* CrSn2O5 [P-1]: ML-r2SCAN+U elastic constant (C66) 61.1 GPa
* YPt3As [I4mm]: ML-r²SCAN elastic constant (C66) 71.2 GPa
* La6AgAl5 [#65]: ML-r²SCAN elastic constant (C66) 7.5 GPa
* V2HfZn [#139]: ML-r²SCAN elastic constant (C66) 77.1 GPa
* V3IrGe8 [#1]: ML-r²SCAN elastic constant (C66) 95.4 GPa
* Co2Ni2Rh [#12]: ML-r²SCAN elastic constant (C66) 139.3 GPa
* LaAuFe [#62]: ML-r²SCAN elastic constant (C66) 27.0 GPa
* Nb3Al2Ga2 [#40]: ML-r²SCAN elastic constant (C66) 99.5 GPa
* TiZr2CuPt2Ge3 [#38]: ML-r²SCAN elastic constant (C66) 91.6 GPa
* Sc8TaNb10Pt4W5 [#10]: ML-r²SCAN elastic constant (C66) 61.7 GPa
* Ta15MoO40F [#5]: ML-r²SCAN elastic constant (C66) 71.4 GPa
* Sr7In2Ni4Ge6Pd2 [#3]: ML-r²SCAN elastic constant (C66) 30.5 GPa
* LaCoAu2 [Cmcm]: ML-r²SCAN elastic constant (C66) 29.5 GPa
* Ca2InGa3Sn4 [P-4m2]: ML-r²SCAN elastic constant (C66) 6.4 GPa
* Mn2Os2Al2C [#12]: ML-r²SCAN elastic constant (C66) 101.2 GPa
* K4Mn4Cr2P2O21 [#9]: ML-r2SCAN+U elastic constant (C66) 28.4 GPa
* NpOSe [#129]: ML-r²SCAN elastic constant (C66) 83.9 GPa
* Mg10Sc7Cu4Pd [#115]: ML-r²SCAN elastic constant (C66) 25.5 GPa
* AgGaIn2 [#38]: ML-r²SCAN elastic constant (C66) 16.6 GPa
* Sc3Au [#62]: ML-r²SCAN elastic constant (C66) 40.4 GPa
* Ag2BaO2 [#96]: ML-r²SCAN elastic constant (C66) 21.7 GPa
* La2Pd3CuZn4 [#115]: ML-r²SCAN elastic constant (C66) 4.2 GPa
* Ba2Ir(OH)8 [#14]: ML-r²SCAN elastic constant (C66) 25.0 GPa
* VAuGa2 [P4/mmm]: ML-r²SCAN elastic constant (C66) 55.1 GPa